# Predictions of a model fitted to DFT for real and hypothetical materials

Calculations on amorphous zirconium hafnium oxynitride (Zr0.65Hf0.35O1.357N0.429) with ML-r2SCAN+rVV10 (remark: a learned potential made the glass) yield a mass density ρm of 7.07 g/cm3.
Calculations on amorphous C73K23P4 oxide with ML-r2SCAN+rVV10 (remark: a learned potential made the glass) yield a mass density ρm of 2.76 g/cm3.
With ML-DFT (r2SCAN), we obtain for Ni0.58B0.21P0.14W0.07 metallic glass (remark: a learned potential made the glass) a mass density ρm of 8.63 g/cm3.
With ML-DFT (r2SCAN), we obtain for Zr0.54Si0.4Al0.06 metallic glass (remark: a learned potential made the glass) a mass density ρm of 5.47 g/cm3.